Estimated by a model fitted to DFT

* Pnma NiSi(001) on Pm-3m Ni3Ge(100): estimated r2SCAN+rVV10 work of separation 4.75 J/m²
* P63/mmc PtSb(10-10) on I-42d AgAlSe2(110): estimated r2SCAN+rVV10 (remark: this method failed a lab check: work of separation) work of separation 0.8 J/m²